Estimates for ideal, clean interfaces

| formula | theory | remark | work of separation W_sep [J/m^2] |
|---|---|---|---|
| beryllium telluride (110) covered by gadolinium tantalate (001) | ML-r2SCAN+rVV10 | - | 1.1 |
| P6/mmm TiB2(10-12) on P42/mnm SnO2(100) | ML-r2SCAN+rVV10 | this method failed a lab check: work of separation | 3.1 |
| hafnium digermanide (021) covered by Hf3Te2(001) | ML-r2SCAN+rVV10 | - | 0.5 |
| ferroelectric orthorhombic hafnium oxide (100) covered by lanthanum monotelluride (100) | ML-r2SCAN+rVV10 | this method failed a lab check: work of separation | 1 |
| Ti2GaN(0001) covered by LuMg(100) | ML-r2SCAN+rVV10 | - | 3 |
| RbTmO2(0001) covered by ditungsten carbide (101) | ML-r2SCAN+rVV10 | this method failed a lab check: work of separation | 0.6 |
| Pm-3m Pd3Sn(111) on P63/mmc MoSe2(0001) | ML-r2SCAN+rVV10 | this method failed a lab check: work of separation | 0.9 |
| film of cerium(001) on ditungsten carbide (111) (ζ-Fe2N type) | ML-r2SCAN+rVV10 | this method has passed no lab check, and failed one on pairs that react | 3.7 |
| calcium titanate (010) covered by copper tantalum sulfide (100) | ML-r2SCAN+rVV10 | - | 1.1 |
| InGaAs2(001) [zincblende (100)] covered by rhodium(III) sulfide (100) | ML-r2SCAN+rVV10 | - | 1.3 |
| SrTl(110) covered by yttrium dihydride (110) | ML-r2SCAN+rVV10 | - | 1.2 |
| NbRh3(110) covered by vanadium diboride (10-11) | ML-r2SCAN+rVV10 | - | 4.2 |
| aluminum arsenide (110) covered by KErS2(0001) | ML-r2SCAN+rVV10 | - | 0.2 |
| Pm-3m HoHg(110) on Fm-3m AgBr(100) | ML-r2SCAN+rVV10 | this method failed a lab check: work of separation | 1.6 |
| NdCd(110) covered by SRO(010) | ML-r2SCAN+rVV10 | - | 3.9 |
| barium germanate (001) covered by cubic cadmium sulfide (100) | ML-r2SCAN+rVV10 | - | 0.7 |
| hexagonal cadmium sulfide (0001)A covered by palladium(110) | ML-r2SCAN+rVV10 | this method failed a lab check: work of separation | 2 |
| cesium lead fluoride (110) covered by hexagonal cadmium sulfide (11-20) | ML-r2SCAN+rVV10 | - | 0.4 |
| Fm-3m Cu(110) on Pnma Pd3B(010) | ML-r2SCAN+rVV10 | - | 3.1 |
| tin selenide (100) (Pnma) covered by tetrapalladium sulfide (100) | ML-r2SCAN+rVV10 | this method failed a lab check: work of separation | 1.8 |
| zinc fluoride (100) covered by indium(I) bromide (010) | ML-r2SCAN+rVV10 | - | 0.4 |
| lithium orthotantalate (001) covered by trinickel phosphide (100) | ML-r2SCAN+rVV10 | this method failed a lab check: work of separation | 1.3 |
| Fm-3m Pb(100) on Cc Ga2S3(010) | ML-r2SCAN+rVV10 | this method failed a lab check: work of separation | 0.6 |
| AlB2-type yttrium disilicide (10-10) covered by cobalt aluminide (111) | ML-r2SCAN+rVV10 | - | 4.6 |